{"compound": "Cr2Ge2Ni2O9", "space_group": "P-3c1", "method": "ML-HSE06 hybrid DFT", "estimated band gap E_g [eV]": 4.52}
{"compound": "As2Be4Te", "space_group": "I-4m2", "method": "ML-HSE06 hybrid DFT", "estimated band gap E_g [eV]": 1.32}
{"compound": "Zr6TlNi2S4", "space_group": "I4/mmm", "method": "ML-HSE06 with spin-orbit coupling", "estimated band gap E_g [eV]": 0.00}
{"compound": "Cs2HfSe3", "space_group": "C2/m", "method": "ML-HSE06 hybrid DFT", "estimated band gap E_g [eV]": 2.59}
{"compound": "MnO8PSSn", "space_group": "P-1", "method": "ML-HSE06 hybrid DFT", "estimated band gap E_g [eV]": 2.99}
{"compound": "AsBi2Mn2Se7V", "space_group": "P321", "method": "ML-HSE06 hybrid DFT", "estimated band gap E_g [eV]": 0.38}
{"compound": "BaO8TiV2", "space_group": "P-3m1", "method": "ML-HSE06 hybrid DFT", "estimated band gap E_g [eV]": 3.82}
{"compound": "H2Pb(SC3)2", "space_group": "P-1", "method": "ML-HSE06 hybrid DFT", "estimated band gap E_g [eV]": 1.82}
{"compound": "C15H13N3O3", "space_group": "P-1", "method": "ML-HSE06 hybrid DFT", "estimated band gap E_g [eV]": 3.04}
{"compound": "ClGaHgSe", "space_group": "P3m1", "method": "ML-HSE06 hybrid DFT", "estimated band gap E_g [eV]": 1.87}
{"compound": "HSbSe2", "space_group": "C2/c", "method": "ML-G0W0 with spin-orbit coupling", "estimated band gap E_g [eV]": 1.72}
{"compound": "LiCa2GaSi2", "space_group": "Pnma", "method": "ML-HSE06 hybrid DFT", "estimated band gap E_g [eV]": 0.08}
{"compound": "Nb2SbS10", "space_group": "P21212", "method": "ML-HSE06 hybrid DFT", "estimated band gap E_g [eV]": 1.78}
{"compound": "K2O12Si2Te3", "space_group": "P213", "method": "ML-HSE06 hybrid DFT", "estimated band gap E_g [eV]": 4.36}
{"compound": "Li3DyCuAuS4", "space_group": "Ibam", "method": "ML-HSE06 hybrid DFT", "remark": "4f levels left out", "estimated band gap E_g [eV]": 2.50}
{"compound": "Al3S9ScY2", "space_group": "P3", "method": "ML-HSE06 hybrid DFT", "estimated band gap E_g [eV]": 3.37}